# Approximate values from a learned model (not calculations)

[ML-r2SCAN] a-Si19.2Ca13.2Ti5.3O62.3 (remark: a learned potential made the glass): static dielectric constant = 9.0
[ML-r2SCAN] a-In20.6Sr15.1Al7.3O57 (remark: a learned potential made the glass): static dielectric constant = 13.5
[ML-r2SCAN] a-Si30.6Sr7.7O47.5N14.2 (remark: a learned potential made the glass): static dielectric constant = 7.08
[ML-r2SCAN] amorphous Si82Ca18 oxynitride with 22% N (remark: a learned potential made the glass): static dielectric constant = 6.64
[ML-r2SCAN] a-Si21Zr7.2Al6.2O65.6 (remark: a learned potential made the glass): static dielectric constant = 6.53
[ML-r2SCAN] a-Zn20.3In16.3Al7.5O55.9 (remark: a learned potential made the glass): static dielectric constant = 13.3
[ML-r2SCAN] amorphous arsenic-selenium-sulfur (55 at.% As, 15 at.% Se and 30 at.% S) (remark: a learned potential made the glass): static dielectric constant = 10.6
[ML-r2SCAN] amorphous arsenic-selenium (4 at.% As and 96 at.% Se) (remark: a learned potential made the glass): static dielectric constant = 8.3